Approximate values from a learned model (not first-principles results)

Calculations on ThCu₂Al₃ (space group P6/mmm, #191) with ML-r²SCAN yield an imaginary part of the interband dielectric function at 0.5 eV of 36.0. With ML-r²SCAN, we obtain for La₇Zn₃ (space group Pnma, #62) an imaginary part of the interband dielectric function at 0.5 eV of 96. Calculations on Hf₄ZnN₂P (space group P6̄m2, #187) with ML-r²SCAN yield an imaginary part of the interband dielectric function at 0.5 eV of 40.1. Calculations on Zr5MoIr6 (space group Immm) with ML-r²SCAN yield an imaginary part of the interband dielectric function at 0.5 eV of 52. Calculations on La₂Pd₃AlP₄ (space group P4̄m2, #115) with ML-r²SCAN yield an imaginary part of the interband dielectric function at 0.5 eV of 44.9. With ML-r²SCAN, we obtain for Sr₂IrPtAl₄ (space group P222₁, #17) an imaginary part of the interband dielectric function at 0.5 eV of 55. Calculations on SrCa2Sc4GaRh4 (space group Pm) with ML-r²SCAN yield an imaginary part of the interband dielectric function at 0.5 eV of 61. Calculations on ScHf₂Ir₉ (space group P4/mmm, #123) with ML-r²SCAN yield an imaginary part of the interband dielectric function at 0.5 eV of 61. Calculations on TiMnFe₄Co₆ (space group P4/mmm, #123) with ML-r²SCAN yield an imaginary part of the interband dielectric function at 0.5 eV of 30.8. With ML-r²SCAN, we obtain for Mn₄TiIrGe₂ (space group P4̄m2, #115) an imaginary part of the interband dielectric function at 0.5 eV of 48. Calculations on Mg4In3 (space group P63/m) with ML-r²SCAN yield an imaginary part of the interband dielectric function at 0.5 eV of 205. Calculations on Sr₂Ni₄P₃ (space group I4̄m2, #119) with ML-r²SCAN yield an imaginary part of the interband dielectric function at 0.5 eV of 46. With ML-r²SCAN, we obtain for TaAgZn₂ (space group P4/mmm, #123) an imaginary part of the interband dielectric function at 0.5 eV of 42.3. With ML-r²SCAN, we obtain for La₂MgAs₈ (space group P4/mmm, #123) an imaginary part of the interband dielectric function at 0.5 eV of 82. With ML-r²SCAN, we obtain for LuTa₃TiFe₃B₄ (space group P3̄1m, #162) an imaginary part of the interband dielectric function at 0.5 eV of 58. Calculations on Pr₉Ti₅AsC₄ (space group P6̄2m, #189) with ML-r²SCAN yield an imaginary part of the interband dielectric function at 0.5 eV of 52.